Calculated results with some random noise added

| Compound | Space group | System | Theory | Remark | Result |
|---|---|---|---|---|---|
| alpha-Al2O3 | R-3c | Ga on Al's site next to Zr on Al's site | approximate HSE06 | some electrons of Ga_Al–Zr_Al(-2) may be the host's own; some electrons of Ga_Al(-2) may be the host's own | energy gain upon Ga_Al(-2) + Zr_Al(0) → Ga_Al–Zr_Al(-2) 0.82 eV |
| HfZrO4 | Pc | nearest-neighbor pair of Y in place of one Zr atom and C replacing an O atom, an ordered alloy | approximate HSE06 | C_O–Y_Zr(+5) has rearranged away from the named sites; C_O–Y_Zr(+5) may not be converged; the host may rearrange around C_O(+6); C_O(+6) may not be converged | binding energy associated with C_O(+6) + Y_Zr(-1) → C_O–Y_Zr(+5) 0.89 eV |
| wurtzite AlN | - | nearest-neighbour pair of the Zn_Al substitutional defect and one Zn atom in place of a host Al atom | approximate HSE06 | - | energy released by the reaction Zn_Al(-1) + Zn_Al(0) → Zn_Al–Zn_Al(-1) 0.23 eV |
| diamond-cubic Ge | Fd-3m | single B atom replacing Ge directly beside As on the Ge sublattice | approximate HSE06 | - | binding energy associated with As_Ge(+1) + B_Ge(-1) → As_Ge–B_Ge(0) 0 eV |
| o-HfO2 | Pca21 | Mg on the Hf site next to N on the O site | approximate HSE06 | the host may rearrange around Mg_Hf–N_O(0) | complex binding energy for total charge 0 1.8 eV |
| m-ZrO2 | - | one C atom in place of a host O atom with La on the Zr sublattice as its nearest neighbour | approximate HSE06 | - | binding energy, neutral complex from neutral partners 3.42 eV |
| wurtzite GaN | - | 1NN complex of a single Ga interstitial with a single Sc atom replacing Ga | approximate HSE06 | the host may rearrange around Sc_Ga–Ga_i(-1) | binding energy (positive if they attract) (Sc_Ga(0) + Ga_i(+1) + 2 e⁻ → Sc_Ga–Ga_i(-1)) 0.85 eV |
| anatase TiO2 | - | single N atom replacing O in the first coordination shell of Al at a site normally held by Ti | approximate HSE06 | - | fixed-charge binding energy (q = -2) -0.22 eV |
| α-quartz SiO2 | - | P on Si's site next to interstitial O | approximate HSE06 | - | binding energy with pair and constituents neutral 4.16 eV |
| bixbyite In2O3 | Ia-3 | first-neighbour pair formed by one Al atom in place of a host In atom and Ge on the In sublattice | approximate HSE06 | - | binding energy (positive if they attract) (Al_In(0) + Ge_In(+1) → Al_In–Ge_In(+1)) -0.03 eV |
| zinc-blende GaP | - | N_P-V_Ga complex | approximate HSE06 | N_P–v_Ga can rearrange into a lower defect; v_Ga can rearrange into a lower defect | binding energy (positive if they attract) (between neutral defects) 0.04 eV |
| zinc-blende GaAs | F-43m | Cu on Ga's site next to Zn on Ga's site | approximate HSE06 | - | binding energy (positive if they attract) (Cu_Ga(-2) + Zn_Ga(-1) → Cu_Ga–Zn_Ga(-3)) -0.83 eV |
| fluorite CaF2 | - | F vacancy beside Na substituting for Ca | approximate HSE06 | - | association energy for Na_Ca(-1) + v_F(0) → Na_Ca–v_F(-1) 0.06 eV |
| zinc-blende ZnS | F-43m | complex of one Ag atom in place of a host Zn atom and H at an interstitial site at nearest-neighbour separation | approximate HSE06 | - | binding energy for E_F pinned at the conduction band's bottom -0.82 eV |
| silicon | - | Zn_Si-Si_i pair | approximate HSE06 | Zn_Si–Si_i(0) has rearranged away from the named sites | charge-neutral pair binding energy 3.96 eV |
| crystalline InGaZnO4, with Ga and Zn ordered in rows | - | Al_Zn-Si_Ga pair | approximate HSE06 | - | binding energy of the neutral pair 0.16 eV |
| β-Si3N4 | P63/m | first-neighbour pair formed by one Hf atom in place of a host Si atom and the B-on-Si substitution | approximate HSE06 | some electrons of B_Si–Hf_Si(-3) may be the host's own; some electrons of Hf_Si(-2) may be the host's own | binding energy of the pair in charge state -3 -0.3 eV |
| tetragonal SrTiO3 | - | 1NN complex of Na substituting for Sr with Mg substituting for Ti | approximate HSE06 | sensitive to the host's soft mode; the perfect host can distort, which the reference lacks | binding energy of the pair in charge state -3 -0.18 eV |
| 4H-SiC | P63mc | substitutional F on the C sublattice next to Si at a C site | approximate HSE06 | - | pair binding energy for a Fermi level at the conduction band's bottom 1.33 eV |
| rutile GeO2 | - | H interstitial paired with a vacancy on the Ge sublattice at nearest-neighbour distance | approximate HSE06 | v_Ge–H_i can rearrange into a lower defect; v_Ge(-4) may not be converged; v_Ge can rearrange into a lower defect | binding energy associated with v_Ge(-4) + H_i(+1) → v_Ge–H_i(-3) 3.84 eV |
| beta-Ga2O3 | C2/m | nearest-neighbor pair of zinc at a gallium site and lithium on the gallium site | approximate HSE06 | the host may rearrange around Li_Ga–Zn_Ga(+1) | binding energy (Fermi level at the host's own trapped hole's level) 0.94 eV |